Surrogate-model predictions

compound & theory & remark & work of separation [J m⁻²] \\
\hline
NbC(100) [Fm-3m]/PdGe(111) [Pnma] stack & ML-estimated r²SCAN+rVV10 & - & 1.7 \\
CoSn2(110) [I4/mcm]/AlO2H(100) [Pnma] stack & ML-estimated r²SCAN+rVV10 & this method failed a lab check: work of separation & 0.4 \\
P4/mmm CoPt(101) on F-43m TiNiSn(110) & ML-estimated r²SCAN+rVV10 & this method failed a lab check: work of separation & 3.7 \\
P-6m2 LiPd(10-10) on Pm-3m VIr3(100) & ML-estimated r²SCAN+rVV10 & - & 4.7 \\
WC(10-10) [P-6m2]/Ni3Sn4(001) [C2/m] stack & ML-estimated r²SCAN+rVV10 & - & 3 \\
Nb4AlC3(0001) [P63/mmc]/Ba4Sb2O(001) [I4/mmm] stack & ML-estimated r²SCAN+rVV10 & this method failed a lab check: work of separation & 1.4 \\
I41/amd Sn(110) on R-3m RbLuO2(0001) & ML-estimated r²SCAN+rVV10 & this method failed a lab check: work of separation & 0.4 \\
Pnma BaCeO3(001) on I-42d ZnSnSb2(110) & ML-estimated r²SCAN+rVV10 & - & 1.1 \\
Cr2AlC(0001) [P63/mmc]/LaRu2(100) [Fd-3m] stack & ML-estimated r²SCAN+rVV10 & - & 4 \\
Pd20Te7(11-20) [R-3]/Ag2O3(010) [Fdd2] stack & ML-estimated r²SCAN+rVV10 & this method failed a lab check: work of separation & 2.6 \\
C2/m ZnV2O6(001) on R-3c AlF3(01-12) & ML-estimated r²SCAN+rVV10 & - & 0.7 \\
CuS(0001) [P63/mmc]/RhSi(111) [P213] stack & ML-estimated r²SCAN+rVV10 & - & 2.4 \\
C2/m CuAl(10-1) on Imm2 SrSi6N8(010) & ML-estimated r²SCAN+rVV10 & this method failed a lab check: work of separation & 2.3 \\
Zr5Si3(10-10) [P63/mcm]/ZrAl3(001) [I4/mmm] stack & ML-estimated r²SCAN+rVV10 & - & 3.4 \\
Fm-3m NdSb(100) on Fm-3m Yb(110) & ML-estimated r²SCAN+rVV10 & - & 1.2 \\
TiS2(0001) [P-3m1]/ZnGeO3(0001) [R-3] stack & ML-estimated r²SCAN+rVV10 & - & 0.5 \\
CdZnTe2(112) [P-4m2] [zincblende (110)]/YF3(010) [Pnma] stack & ML-estimated r²SCAN+rVV10 & - & 0.3 \\
P63/mmc PtSn(10-10) on Fm-3m LuS(100) & ML-estimated r²SCAN+rVV10 & - & 1.7 \\
P63/mmc NiAs(10-10) on I-42d SiO2(100) & ML-estimated r²SCAN+rVV10 & this method failed a lab check: work of separation & 1.4 \\
Ga(100) [Cmce]/Ba3SnO(111) [Pm-3m] stack & ML-estimated r²SCAN+rVV10 & - & 1.7 \\
TbZn(110) [Pm-3m]/Ni2Ge(100) [Pnma] stack & ML-estimated r²SCAN+rVV10 & - & 2.8 \\
CrSb(0001) [P63/mmc]/PbS(110) [Fm-3m] stack & ML-estimated r²SCAN+rVV10 & this method failed a lab check: work of separation & 1.2 \\
BeSe(110) [F-43m]/Ga4GeO8(20-1) [C2/m] stack & ML-estimated r²SCAN+rVV10 & - & 0.7 \\
ZrO2(001) [P42/nmc]/CaSnO3(010) [Pnma] stack & ML-estimated r²SCAN+rVV10 & - & 1.8 \\